Estimates for ideal, clean interfaces

ML-r2SCAN+rVV10 gives trigonal SrMg₂Sb₂(101̄1)/trigonal BaMg₂Bi₂(101̄1) a W_sep of 1 J m⁻².

ML-r2SCAN+rVV10 gives body-centered cubic W(100)/tetragonal BaNb₇O₉(001) a W_sep of 2.5 J m⁻².

ML-r2SCAN+rVV10 gives Pnma HfSi(110) on P63/mcm Hf5Si3(10-10) a W_sep of 4.14 J m⁻².

ML-r2SCAN+rVV10 predicts that orthorhombic Sr₂SnS₄(100)/cubic CdF₂(110) has a W_sep of 0.87 J m⁻².

ML-r2SCAN+rVV10 predicts that B1 NdS(100)/cubic LaS(100) has a W_sep of 1.64 J m⁻².

ML-r2SCAN+rVV10 predicts that cubic Sc₃InN(110)/chalcopyrite AgAlTe₂(101) (remark: this method failed a lab check: work of separation) has a W_sep of 1.83 J m⁻².

ML-r2SCAN+rVV10 predicts that P63/mmc Re(0001) on P21/c Pd7Se2(001) has a W_sep of 3.42 J m⁻².

ML-r2SCAN+rVV10 gives tetragonal TiSb₂(110)/hexagonal Ru₂B₃(101̄2) a W_sep of 3.03 J m⁻².

ML-r2SCAN+rVV10 predicts that a Ga(010)/scheelite-structured SrMoO₄(001) stack (remark: this method failed a lab check: a work of adhesion's change between two substrates) has a W_sep of 0.33 J m⁻².

ML-r2SCAN+rVV10 gives Fm-3m TiC(100) on Fm-3m ThP(100) a W_sep of 1.45 J m⁻².

ML-r2SCAN+rVV10 predicts that P42/mnm SnO2(110) on P63mc CdSe(10-10) has a W_sep of 1.02 J m⁻².

ML-r2SCAN+rVV10 predicts that cubic LaZn(110)/trigonal SiO₂(101̄0) (remark: this method failed a lab check: work of separation) has a W_sep of 3.23 J m⁻².

ML-r2SCAN+rVV10 predicts that orthorhombic NiSi(011)/ε-GaSe(0001) (remark: this method failed a lab check: work of separation) has a W_sep of 0.39 J m⁻².

ML-r2SCAN+rVV10 gives a CuPd(110)/Si₃N₄(0001) (β-silicon nitride type) stack (remark: this method failed its lab check) a W_sep of 1.94 J m⁻².

ML-r2SCAN+rVV10 gives cubic YPt₃(110)/tetragonal AlInAs₂(001) [zincblende (100)] (remark: this method failed a lab check: work of separation) a W_sep of 2.41 J m⁻².

ML-r2SCAN+rVV10 predicts that tetragonal Ba₃TiS₅(001)/orthorhombic OsP₂(101) has a W_sep of 1.19 J m⁻².

ML-r2SCAN+rVV10 gives cubic BaS(100)/half-Heusler TaRuSb(110) a W_sep of 0.95 J m⁻².

ML-r2SCAN+rVV10 predicts that orthorhombic YGe₃(010)/tetragonal Ni₃P(110) has a W_sep of 2.8 J m⁻².

ML-r2SCAN+rVV10 gives P21/m Nb2Se3(10-1) on Ibam Ba2ZnAs2(010) (remark: this method failed a lab check: work of separation) a W_sep of 0.66 J m⁻².

ML-r2SCAN+rVV10 gives Fm-3m YSb(100) on I41/amd CaCrO4(110) (remark: this method failed a lab check: work of separation) a W_sep of 0.87 J m⁻².

ML-r2SCAN+rVV10 predicts that Im-3m Ta(111) on Fm-3m Rh2P(110) has a W_sep of 4.73 J m⁻².

ML-r2SCAN+rVV10 gives tetragonal ZnGeP₂(110)/cubic MgS(100) a W_sep of 0.52 J m⁻².

ML-r2SCAN+rVV10 predicts that an Y(0001)/δ-MoN-structured MoN(0001) stack (remark: this method has passed no lab check, and failed one on pairs that react) has a W_sep of 4.48 J m⁻².

ML-r2SCAN+rVV10 predicts that rhombohedral KYS₂(101̄4)/cubic Cu₃TaSe₄(110) has a W_sep of 0.68 J m⁻².

ML-r2SCAN+rVV10 predicts that Pm-3m YbPd(110) on F-43m SiC(110) (remark: this method failed a lab check: work of separation) has a W_sep of 2.48 J m⁻².

ML-r2SCAN+rVV10 gives trigonal NiTe₂(0001)/hexagonal Hf₅Al₃N(101̄0) a W_sep of 1.79 J m⁻².

ML-r2SCAN+rVV10 predicts that P-31m Ta2N(10-10) on Fm-3m CaTe(100) (remark: this method failed a lab check: work of separation) has a W_sep of 1.29 J m⁻².

ML-r2SCAN+rVV10 gives chalcopyrite MgGeAs₂(001)/cubic RuSe₂(100) a W_sep of 1.63 J m⁻².

ML-r2SCAN+rVV10 predicts that cubic HfB₁₂(110)/trigonal SrSb₂O₆(101̄1) (remark: this method failed a lab check: work of separation) has a W_sep of 2.88 J m⁻².

ML-r2SCAN+rVV10 predicts that B2 PrHg(111)/hexagonal BaNiO₃(101̄0) (remark: this method failed a lab check: work of separation) has a W_sep of 3.46 J m⁻².

ML-r2SCAN+rVV10 predicts that P-3m1 Ta2C(01-11) on Pbca ZnAs(010) (remark: this method failed a lab check: work of separation) has a W_sep of 2.06 J m⁻².

ML-r2SCAN+rVV10 gives I4/mcm Mo2B(001) on Pm-3m YbIn(110) a W_sep of 3.07 J m⁻².